Estimates for ideal, clean interfaces

crystal	functional	remark	result
rhombohedral Y2C(0001) grown on tetragonal FePt(101)	estimated r²SCAN+rVV10	-	work of separation per unit area 3.48 J m⁻²
hexagonal MnAs(10-10) grown on orthorhombic PtGe(001)	estimated r²SCAN+rVV10	-	work of separation per unit area 2.11 J m⁻²
cubic LaS(100) grown on tetragonal BaTiO3(110)	estimated r²SCAN+rVV10	this method failed a lab check: work of separation	work of separation per unit area 1.57 J m⁻²
cubic LaPd3(100) grown on cubic Mo3Si(110)	estimated r²SCAN+rVV10	-	work of separation per unit area 4.11 J m⁻²
Cr(110) on MoSi-ended Mo3Si(001) (A15 structure)	estimated r²SCAN+rVV10	this method has passed no lab check, and failed one on pairs that react	interface separation energy 4.57 J m⁻²
hexagonal Sr(10-11) grown on SiC(110) (F-43m)	estimated r²SCAN+rVV10	this method failed a lab check: work of separation	work of separation per unit area 2.09 J m⁻²
Pm-3m HfRu(110) on P21/m ZrTe3(001)	estimated r²SCAN+rVV10	-	work of separation per unit area 1.81 J m⁻²
tetragonal Ta2B(001) grown on cubic PbS(110)	estimated r²SCAN+rVV10	this method failed a lab check: work of separation	work of separation per unit area 2.53 J m⁻²
hexagonal C(0001) grown on hexagonal ScB2(0001)	estimated r²SCAN+rVV10	-	work of separation per unit area 1.32 J m⁻²
cubic LaSb(100) grown on TaN(10-11) (P-62m)	estimated r²SCAN+rVV10	-	work of separation per unit area 1.85 J m⁻²
orthorhombic CrB(010) grown on rhombohedral Zr3O(0001)	estimated r²SCAN+rVV10	-	work of separation per unit area 5.31 J m⁻²
orthorhombic Hf3AlN(021) grown on cubic YSe(100)	estimated r²SCAN+rVV10	-	work of separation per unit area 1.71 J m⁻²
antifluorite Ir2P(100) grown on cubic Laves phase PrPt2(100)	estimated r²SCAN+rVV10	-	work of separation per unit area 4.29 J m⁻²
P63/mcm Sc5Si3(10-10) on Pm-3m TmAu(110)	estimated r²SCAN+rVV10	-	work of separation per unit area 2.39 J m⁻²
Ce(111) on AlF3(01−12) (rhombohedral trifluoride structure)	estimated r²SCAN+rVV10	this method failed a lab check: a work of adhesion's change between two substrates	interface separation energy 1.08 J m⁻²
I41md TaAs(001) on P-3m1 ZrTe2(0001)	estimated r²SCAN+rVV10	-	work of separation per unit area 0.3 J m⁻²
β-Ta2N(11-2-1) grown on trigonal SrMg2Bi2(0001)	estimated r²SCAN+rVV10	this method failed a lab check: work of separation	work of separation per unit area 1.53 J m⁻²
hexagonal Tb(10-10) grown on hexagonal WN(10-12)	estimated r²SCAN+rVV10	-	work of separation per unit area 4.29 J m⁻²
tetragonal Ta3B2(100) grown on TiSi2(001) (Cmcm)	estimated r²SCAN+rVV10	-	work of separation per unit area 3.68 J m⁻²
hexagonal BN(0001) grown on orthorhombic AgCuS(001)	estimated r²SCAN+rVV10	-	work of separation per unit area 0.34 J m⁻²
Pb(111) on ZrC(110) (rock salt structure)	estimated r²SCAN+rVV10	this method has passed no lab check, and failed one on pairs that react	interface separation energy 2.18 J m⁻²
Pmmn CuTe(001) on P42/mnm SnO2(100)	estimated r²SCAN+rVV10	this method failed a lab check: work of separation	work of separation per unit area 0.36 J m⁻²
fcc Rh(110) grown on orthorhombic RuAs2(101)	estimated r²SCAN+rVV10	this method failed a lab check: work of separation	work of separation per unit area 3.34 J m⁻²
Cc Cu2GeS3(010) on I-42d ZnGeP2(110)	estimated r²SCAN+rVV10	-	work of separation per unit area 1.74 J m⁻²